Estimated by a model fitted to DFT

[ML-r²SCAN+rVV10] fcc Pt(100)/cubic SrMg(100) junction: work of separation = 4.36 J/m²
[ML-r²SCAN+rVV10] cubic LuNiSb(110)/cubic SrTiO3(110) junction: work of separation = 1.73 J/m²
[ML-r²SCAN+rVV10] orthorhombic PdS2(001)/tetragonal ZnGeP2(100) junction: work of separation = 0.35 J/m²
[ML-r²SCAN+rVV10] I4/mmm TiGa3(112) on I4/mcm Mo2B(101): work of separation = 3.8 J/m²
[ML-r²SCAN+rVV10] monoclinic Pt3Si(10-1)/antifluorite K2Te(110) junction (remark: this method failed a lab check: work of separation): work of separation = 1.03 J/m²
[ML-r²SCAN+rVV10] CsCl-type HoHg(100)/rhombohedral MgCN2(11-20) junction (remark: this method failed a lab check: work of separation): work of separation = 1.37 J/m²
[ML-r²SCAN+rVV10] R3m NiS(11-20) on R-3c LaCuO3(01-12): work of separation = 1.54 J/m²
[ML-r²SCAN+rVV10] I-42m Cu2CdGeTe4(001) on I4/mmm Ca4P2O(001): work of separation = 0.88 J/m²
[ML-r²SCAN+rVV10] hexagonal Cr2AlC(0001)/tetragonal LuPO4(110) junction (remark: this method failed a lab check: work of separation): work of separation = 1.37 J/m²
[ML-r²SCAN+rVV10] cubic LaCd(110)/cubic YSe(100) junction: work of separation = 1.11 J/m²
[ML-r²SCAN+rVV10] cubic YPt3(100)/tetragonal Ca4As2O(001) junction (remark: this method failed a lab check: work of separation): work of separation = 1.99 J/m²
[ML-r²SCAN+rVV10] orthorhombic TiSi(001)/cubic K2SnCl6(110) junction (remark: this method failed a lab check: work of separation): work of separation = 0.87 J/m²
[ML-r²SCAN+rVV10] AlB2-type ThNi2(0001)/TiO2(110) (P42/mnm) junction (remark: this method failed a lab check: work of separation): work of separation = 2.42 J/m²
[ML-r²SCAN+rVV10] orthorhombic AuSn4(001)/orthorhombic PdSi(011) junction: work of separation = 1.62 J/m²
[ML-r²SCAN+rVV10] tetragonal Ga2Te5(100)/orthorhombic PbBr2(001) junction: work of separation = 0.23 J/m²
[ML-r²SCAN+rVV10] P-421m BaS3(001) on Pn-3m Ag2O(110): work of separation = 0.78 J/m²
[ML-r²SCAN+rVV10] hexagonal Sc5Ge3(0001)/cubic LaSn3(111) junction: work of separation = 1.81 J/m²
[ML-r²SCAN+rVV10] rhombohedral PdCoO2(0001)/hexagonal CdS(0001)A junction (remark: this method failed a lab check: work of separation): work of separation = 2.28 J/m²
[ML-r²SCAN+rVV10] α-GaGeTe(0001)/tetragonal BaS3(101) junction: work of separation = 0.28 J/m²
[ML-r²SCAN+rVV10] cubic HoTe(100)/rhombohedral KLaTe2(10-14) junction (remark: this method failed a lab check: work of separation): work of separation = 0.51 J/m²
[ML-r²SCAN+rVV10] hexagonal LaSeF(10-10)/trigonal SrZn2As2(10-11) junction: work of separation = 0.49 J/m²
[ML-r²SCAN+rVV10] Cmcm VB(010) on P42/mnm FeF2(101) (remark: this method failed a lab check: work of separation): work of separation = 2.62 J/m²
[ML-r²SCAN+rVV10] rhombohedral GeSb2Te4(0001)/β-PbF2(111) junction: work of separation = 0.34 J/m²
[ML-r²SCAN+rVV10] cubic HfC(100)/δ-NbN(100) junction: work of separation = 4.02 J/m²